# Estimates from a network trained on simulations for known or invented materials (not first-principles results)

LaSc2Pd2O (#35) / ML-r²SCAN / plasma frequency 2.55 eV
CuZnAl (#107) / ML-r²SCAN / plasma frequency 8.14 eV
Mg2MnAu8 (#12) / ML-r²SCAN / plasma frequency 5.70 eV
Zr2Ti10Bi5SbP2 (P21/c) / ML-r²SCAN / plasma frequency 1.78 eV
Ti2Os3Al (#164) / ML-r²SCAN / plasma frequency 4.58 eV
MgNbRhSn (P21) / ML-r²SCAN / plasma frequency 1.26 eV
Ba3Ca3Sn2Au5 (#122) / ML-r²SCAN / plasma frequency 1.90 eV
Cu2ZnAl2 (P4/mbm) / ML-r²SCAN / plasma frequency 6.16 eV
cubic molybdenum trioxide / ML-r²SCAN / plasma frequency 3.29 eV
Fe3NiGe2 (#187) / ML-r²SCAN / plasma frequency 4.10 eV
Ca3Nb2SiO3 (#65) / ML-r²SCAN / plasma frequency 3.04 eV
Cu13Ga2 (#2) / ML-r²SCAN / plasma frequency 7.33 eV
Hf3PdCu2Sn3 (#189) / ML-r²SCAN / plasma frequency 2.41 eV
Y3Sc3Sb3As2P (#89) / ML-r2SCAN+rVV10 / plasma frequency 2.12 eV
Ca3Ga29Ru4Pt9 (P-6m2) / ML-r²SCAN / plasma frequency 3.51 eV
Y2Cu2C (Aea2) / ML-r²SCAN / plasma frequency 2.95 eV
SrAgSn4Bi4 (#2) / ML-r2SCAN+rVV10 / plasma frequency 3.67 eV
LaPd2ZnB (I-4m2) / ML-r²SCAN / plasma frequency 4.47 eV
Ag7Te2F2 (C2/m) / ML-r²SCAN / plasma frequency 2.75 eV
Zn4Cu4BiSb7 (#119) / ML-r²SCAN / plasma frequency 4.10 eV
DyTl3 (#221) / ML-r²SCAN / plasma frequency 6.59 eV
VMo2W7 (#156) / ML-r²SCAN / plasma frequency 6.49 eV
CrMn2Ru (#123) / ML-r²SCAN / plasma frequency 4.07 eV
La2CuIn3 (Fmmm) / ML-r²SCAN / plasma frequency 2.89 eV